Estimated by a model fitted to DFT

Formula  Theory  Remark  Work per unit area to separate the interface into two free surfaces [J m⁻²]
P312 SrGeTeO6(0001) on R-3c Fe2O3(0001)  ML-r2SCAN+rVV10  -  1.32
film of WSi$_{2}$ (001) (I4/mmm) on CdTe (110) (F$\bar{4}$3m)  ML-r2SCAN+rVV10  this method failed a lab check: work of separation  0.87
film of Cr (110) (Im$\bar{3}$m) on K$_{2}$PtS$_{2}$ (011) (Immm)  ML-r2SCAN+rVV10  this method failed a lab check: work of separation  1.34
film of YNi$_{2}$ (100) (Fd$\bar{3}$m) on TaC (100) (Fm$\bar{3}$m)  ML-r2SCAN+rVV10  -  2.87
film of LaRu$_{2}$ (110) (Fd$\bar{3}$m) on RuO$_{2}$ (101) (P4$_{2}$/mnm)  ML-r2SCAN+rVV10  -  3.36
film of HfC (100) (Fm$\bar{3}$m) on ErMg (100) (Pm$\bar{3}$m)  ML-r2SCAN+rVV10  -  2.32
film of MoP (0001) (P$\bar{6}$m2) on Ca$_{3}$Ti$_{2}$O$_{7}$ (110) (Cmc2$_{1}$)  ML-r2SCAN+rVV10  this method failed a lab check: work of separation  1.74
film of Nb$_{3}$Sn (100) (Pm$\bar{3}$n) on InTaO$_{4}$ (110) (P2/c)  ML-r2SCAN+rVV10  this method failed a lab check: work of separation  2.48